Estimates from a network trained on simulations for materials that may not exist (not first-principles results):

Task: estimate the ML-r2SCAN+rVV10 result for the Al (001)/TiSi-ended Mn5Si3-structured Ti5Si3 (10−11) interface (remark: this method failed a lab check).
Answer: interfacial work of separation 2.72 J m⁻²

Task: estimate the ML-r2SCAN meta-GGA result for ordered K0.75Na0.25Si [P2_1/c, monoclinic].
Answer: direction-averaged coefficient of linear thermal expansion (CLTE) at 300 K 28.3 ×10⁻⁶ K⁻¹

Task: estimate the ML-r2SCAN+rVV10 result for Cs3Ce3USe8 [R-3m, rhombohedral].
Answer: formation energy from the elements -1.92 eV/atom

Q: What does ML-r2SCAN+rVV10 give for (C12H14N2)O2 [R-3m, rhombohedral]?
A: The conduction-band effective mass is 3.8 m₀.

Q: What does ML-HSE06 + spin-orbit coupling give for In0.5Ga0.5As0.4375P0.5625/GaSb, (001) orientation, at the in-plane lattice constant of InP (remark: this method failed a lab check)?
A: The Ev(first layer) - Ev(second layer) is -0.95 eV.

Q: What does ML-r2SCAN meta-GGA give for Mg2Sc13Sn4 [P4mm, tetragonal]?
A: The plasma frequency is 1.73 eV.

Task: estimate the ML-r2SCAN+rVV10 result for amorphous Sn43Hf29Zn19Si9 oxide (remark: a learned potential made the glass).
Answer: ρ 6.94 g/cm^3

Q: What does ML-r2SCAN with HSE06 band edges give for CoZn13 on diamond(001) (remark: this method failed a lab check)?
A: The n-type Schottky barrier is 4.72 eV.

Q: What does an ML model of the study of a defect (r2SCAN+rVV10, against HSE06's band edges, with one trapped carrier's self-interaction removed) give for interstitial H in AgMg2GaTe4 [I-42m, tetragonal] (remark: further charges may be stable)?
A: The defect formation enthalpy at mid-gap EF under the growth conditions most favourable to the defect is 1.87 eV.

Task: estimate the ML-r2SCAN meta-GGA result for PtS (platinous sulfide) [P4_2/mmc, tetragonal].
Answer: estimated energy band gap 0.76 eV

Q: What does ML-r2SCAN+U+rVV10 give for Cs2Na2Mn3PbBr14 [P4/m, tetragonal]?
A: The conduction-band effective mass is 2.38 m₀.

Q: What does ML-r2SCAN meta-GGA give for As in Ti at 600 K?
A: The Gibbs free energy of grain boundary segregation is -0.46 eV.

Task: estimate the ML-r2SCAN meta-GGA result for Al0.55Hf0.34Si0.11O1.32N0.27 glass (remark: a learned potential made the glass).
Answer: static dielectric constant ε0 12.3

Task: estimate the ML-r2SCAN+rVV10 result for Sr2SnBi4 [I4/mmm, tetragonal].
Answer: formation energy from the elements -0.50 eV/atom

Task: estimate the ML-r2SCAN+U result for Sm2Co(SO4)2(OsO3)2 [P-1, triclinic].
Answer: hole mass 10.2 m₀

Task: estimate the ML-r2SCAN+rVV10 result for a film of trigonal La2O3 (0001) on NiO (100) (remark: this method failed a lab check).
Answer: interfacial work of separation 1.19 J m⁻²